A fitted model's guesses:

Crystal; Symmetry; Theory; Result
CoO2; P-3m1; ML-hybrid DFT (HSE06); electronic permittivity 8.2
CdFe2Te4; P2_1; ML-r2SCAN and HSE06; electronic permittivity 9.3
MgSi3S2; R-3m; ML-r2SCAN and r2SCAN+rVV10; electronic permittivity 7.66
Mg2ZrO4; Pnma; ML-DFT (r2SCAN); electronic permittivity by r2SCAN 3.68
Sr3BaCu2O6; Cm; ML-r2SCAN and HSE06; electronic permittivity 4.29
Be3Cu4Ag2Sn3S12; Cm; ML-hybrid DFT (HSE06); electronic permittivity 6.89
Ti2VBi2PO12; I4_1/a; ML-DFT (r2SCAN); electronic permittivity by r2SCAN 5.87
Mn3PdO4F2; Pnma; ML-hybrid DFT (HSE06); electronic permittivity 5.03